# Values estimated by a neural network for possibly hypothetical materials

compound, symmetry, case, method, result
ZnAl3, P63/mmc, (0001) facet, ML-r2SCAN, adsorption energy of H by r2SCAN 0.06 eV
Rh3Cu3O8, R-3m, (01-15) facet, "ML-BEEF-vdW, on RPBE's structures", adsorption energy of H by BEEF-vdW -1.11 eV